Learned estimates of DFT results for materials that may not exist

Nb7K9C2O25 [P-1, no. 2] / ML-HSE06 / predicted band-gap energy: 4.34 eV
Ra9Rb2K6Se3S10 [P2_12_12_1, no. 19] / ML-HSE06 / predicted band-gap energy: 3.15 eV
Nb2Ta3Sc6Y9S35 [C222_1, no. 20] / ML-HSE06 / predicted band-gap energy: 1.46 eV
ZrAl4C4 [P63mc] / ML-HSE06 / predicted band-gap energy: 0.38 eV